K2 Ni1 Np2 S6 (#71) | ML-r2SCAN+rVV10 (remark: without LO-TO splitting) | maximum zone-center phonon frequency (no LO-TO splitting): 336 1/cm
ordered RaTe0.5S0.5 (#166) | ML-r2SCAN+rVV10 | average electron effective mass: 0.42 mₑ
Ho2 O2 Se1 (#164), holmium-on-selenium antisite defect, at the defect's most favorable μ limit | ML-r2SCAN with HSE06 band edges (remark: further charges may be stable) | energy of defect formation with the Fermi level at the gap centre: 2.64 eV
Ag4 Hf4 O11 Ta8 (#10) | ML-DFT (r2SCAN) | predicted band gap: 0.00 eV